# Neural-network predictions for real and hypothetical materials (not simulated directly)

| Formula | Space group | Theory | Remark | ω_max(Γ) [cm⁻¹] |
|---|---|---|---|---|
| Dy2HfS5 | Pnma | ML-r2SCAN | without LO-TO splitting | 363 |
| CoCuO4Pd | Imma | ML-r²SCAN+U | without LO-TO splitting | 627 |
| Al2InP3 | Imm2 | ML-r²SCANh | without LO-TO splitting | 441 |
| Ag2BeSe2 | Ibam | ML-r2SCAN | without LO-TO splitting | 509 |
| C18H10F4 | P-1 | ML-r2SCAN | without LO-TO splitting | 3141 |
| Cs6K4Ba3I12Br3Cl | P21 | ML-r²SCAN+rVV10 | without LO-TO splitting | 156 |
| Sc2Tb | R-3m | ML-r2SCAN | without LO-TO splitting | 190 |
| ClF3Sn2 | P2_13 | ML-r2SCAN | without LO-TO splitting | 437 |
| Ac4Si2O7S3 | I41/amd | ML-r2SCAN | without LO-TO splitting | 991 |
| P(OH)Cl·4H2O | P-1 | ML-r²SCAN+rVV10 | without LO-TO splitting | 3672 |
| Eu4In8O32Se3Te | P4/mmm | ML-r²SCAN+U | without LO-TO splitting | 806 |
| Cs3LiMg4Al2(PO4)6 | R3 | ML-r2SCAN | without LO-TO splitting | 1180 |
| Li7NaO16Zn12 | P-1 | ML-r2SCAN | without LO-TO splitting | 643 |
| MgCo2F6 | R3 | ML-r²SCAN+U | without LO-TO splitting | 523 |
| O4Y2Zn | C2/m | ML-r2SCAN | without LO-TO splitting | 704 |
| Ge6Pd4Y5 | Immm | ML-r2SCAN | without LO-TO splitting | 250 |
| Ga2HO8P2Rb | P-1 | ML-r2SCAN | without LO-TO splitting | 2585 |
| BaFe2Se4 | Pmmn | ML-r2SCAN | without LO-TO splitting | 296 |
| Ag8Ge4S7Se7Zn2 | Cc | ML-r2SCAN | without LO-TO splitting | 375 |
| CoCsF3 | Pm-3m | ML-r²SCAN+U | without LO-TO splitting | 366 |
| MgMoN4O2Y2 | I4_1/amd | ML-r²SCAN+U | without LO-TO splitting | 1088 |
| Ba3F2Fe2O14V4 | C2/m | ML-r²SCAN+U | without LO-TO splitting | 947 |
| HfPb2 | Fddd | ML-r2SCAN | without LO-TO splitting | 154 |
| SrZr2O5 | Pnma | ML-r2SCAN | without LO-TO splitting | 790 |
| sodium monouranate | P-42m | ML-r2SCAN | without LO-TO splitting | 729 |
| Ni2Pt | P2/c | ML-r2SCAN | without LO-TO splitting | 254 |
| F3Ga3P4 | Cmc2_1 | ML-HSEsol | without LO-TO splitting | 576 |
| CoGe2MnO6 | R3 | ML-r²SCAN+U | without LO-TO splitting | 704 |
| As3HgPSn2Zn | P1 | ML-r²SCANh | without LO-TO splitting | 325 |
| SrCrF4 | I4/mcm | ML-r²SCAN+U | without LO-TO splitting | 499 |
| Ca2GdInSe5 | Cmc2_1 | ML-r²SCAN+rVV10 | without LO-TO splitting | 266 |
| ordered Rb0.375Cs0.625H | R-3m | ML-r2SCAN | without LO-TO splitting | 823 |